However they are worded, all statements below give machine-learned estimates of the named method's results, not calculations or measurements. Some random noise has been added.

The surrogate HSE06 number for the binding energy of W at a site normally held by Be in the first coordination shell of an interstitial Cr atom in BeO (P63mc) (remark: all defects neutral) is 1.2 eV.
Based on surrogate HSE06, the defect-pair binding energy for an interstitial Pd atom next to the Ge_Si substitutional defect in Si (remark: all defects neutral) is estimated at -0.5 eV.
Surrogate HSE06 | SiGe, ordered as zinc blende (the real alloy is random) containing C at an interstitial site and the Mn-on-Si substitution as nearest neighbours | binding energy (cost of moving the two defects far apart, all species neutral) | 2.2 eV
Surrogate r2SCAN+rVV10 predicts the relaxed work of separation (impurity left on the energetically preferred surface) for In(101)/aluminium diboride-type ScB2(10-11) with 2.4 atoms/nm² of S between film and substrate (remark: this method has passed no lab check, and failed one on pairs that react) to be 1.3 J/m2.
For an extra C atom between lattice sites paired with Te substituting for C at nearest-neighbour distance in 4H-SiC, the surrogate HSE06 neutral-state binding energy is about 1.88 eV.
The surrogate HSE06 number for the binding energy (cost of moving the two defects far apart, all species neutral) of the first-neighbour pair formed by P occupying one Ge site and the Ba_Si substitutional defect in SiGe (F-43m) is 2.1 eV.
For reference, the surrogate r2SCAN work of separation (relaxed separated slabs minus the joined interface, per unit area, with the impurity on its preferred side) for TiAl(101) in contact with tetragonal zirconia-type HfO2(001) across an interface containing 0.33 ML of Mn (remark: not checked against measurements) is about 1.6 J/m2.
What does surrogate r2SCAN give for the relaxed work of separation (impurity left on the energetically preferred surface) of Ni(001) on Ga2O3(010) (β-gallia structure) with an amount of C equivalent to 0.86 ML between them (remark: not checked against measurements)? about 0.93 J/m2.
We report the surrogate HSE06 binding energy (neutral pair relative to its separate neutral parts, positive if bound) for F at an interstitial site with As occupying one O site as its nearest neighbour in ZrO2 as about 1.8 eV.
The interstitial-to-cluster binding energy for the AsV cluster in Ge (Fd-3m) after capturing one Ru atom in an interstitial position (remark: all defects neutral), according to surrogate HSE06, is about 3.6 eV.
In this work, the binding energy (neutral pair relative to its separate neutral parts, positive if bound) for the O-on-Si substitution as a nearest neighbour of a single N interstitial in SiGe, ordered as zinc blende (the real alloy is random) at the surrogate HSE06 level is 1.5 eV.
Result for H substituting for O directly beside one H atom in an interstitial position in In2O3 (Ia-3), surrogate HSE06 level, pair binding energy (energy of the isolated neutral defects minus that of the neutral pair): about 0.8 eV.
The surrogate r2SCAN number for the relaxed adhesion energy (work per area to split the interface, minimized over which surface keeps the impurity) of Al(001)/C49-type TiSi2(001) with N at a dose of 6.3e14 cm^-2 between film and substrate (remark: not checked against measurements) is 1.6 J/m2.
We consider interstitial Zr directly beside a single Pd atom replacing Si in silicon, for which the surrogate HSE06 binding energy (neutral pair relative to its separate neutral parts, positive if bound) is 1.97 eV.
With exchange and correlation described by surrogate HSE06, the attachment energy (one extra neutral interstitial joining a neutral cluster, positive if bound) for Sc at an interstitial site added to a vacancy whose nearest neighbours include one In in Si (Fd-3m) is about 2.5 eV.
